# Approximate values from a learned model for possibly hypothetical materials (not simulated directly)

| crystal | symmetry | case | method | remark | result |
|---|---|---|---|---|---|
| melt-quenched amorphous Fe₀.₈₁Al₀.₁₁Co₀.₀₈ | - | - | ML-r2SCAN | a learned potential made the glass; the modulus is about 15% above a fully relaxed glass's | E-modulus 146 GPa |
| ZrSiS(001) [P4/nmm]/CuCrO₂(112̄0) [R3̄m] | - | - | ML-r2SCAN+rVV10 with HSE06 band edges | this method failed a lab check | n-type Schottky barrier height 2.09 eV |
| SrCdTi₂O₆ | Fm3̄m | (111)-oriented surface | ML-r2SCAN | - | ionization energy 5.65 eV |
| La₂GaO₅ | Pnma | - | ML-r2SCAN+U | - | estimated bandgap energy 0.29 eV |
| GeSn (Sn content 12.5%)/Si₀.₂₁₈₇₅Ge₀.₆₈₇₅Sn₀.₀₉₃₇₅ heterojunction on a (001) Si₀.₂₅Ge₀.₇₅ substrate | - | - | ML-HSE06 + spin-orbit coupling | this method failed a lab check | barrier height for electrons going from Ge₀.₈₇₅Sn₀.₁₂₅ to Si₀.₂₁₈₇₅Ge₀.₆₈₇₅Sn₀.₀₉₃₇₅ 0.08 eV |
| Mg6Zr6FeAg3N14 | P21 | - | ML-r2SCAN | - | effective mass of a hole (m*_h) 1.58 m_e |
| boron in molybdenum at 500 K | - | - | ML-r2SCAN | - | grain boundary segregation free energy -2.97 eV |
| amorphous SiO₂/HfO₂ stack with an oxide layer whose cations are 75% cesium and 25% dysprosium | - | - | ML-r2SCAN | a learned potential made the glass; this method failed a lab check; the HfO2 is largely crystalline | ΔV_th -1.769 V |
| SrAg₃Ru₄O₁₂ | C2/m | - | ML-HSE06 | - | estimated bandgap energy 0.40 eV |
| double perovskite Sr₂InNbO₆ | P2₁/c | (102)-oriented surface, from the bulk band edges | ML-HSE06 | - | ionization energy 7.34 eV |
| amorphous Co84Al7Mo9 | - | - | ML-r2SCAN | a learned potential made the glass | formation energy E_f 0.11 eV atom⁻¹ |
| LuMg(100) [Pm3̄m]/AlAs(110) [F4̄3m] | - | - | ML-r2SCAN+rVV10 with HSE06 band edges | this method failed a lab check | n-type Schottky barrier height 0.73 eV |
| largely disordered Lu on amorphous Al2O3 | - | - | ML-r2SCAN | a learned potential made the glass; this method failed a lab check | effective metal work function 3.31 eV |
| Cr3RhB3 | Cmcm | neutral Cr vacancy, Cr-rich | ML-r2SCAN | - | formation enthalpy 1.94 eV |
| LaHoPoO6 | P-31c | - | ML-r2SCAN | - | CBM effective mass 0.85 m_e |
| SrGeO3/Ba0.5Pb0.5Sn0.25Ti0.75O3 on SrGeO3(001) | - | - | an ML model of a dielectric-dependent hybrid + spin-orbit coupling | this method failed a lab check | barrier height for holes going from SrGeO₃ to Ba₀.₅Pb₀.₅Sn₀.₂₅Ti₀.₇₅O₃ -0.89 eV |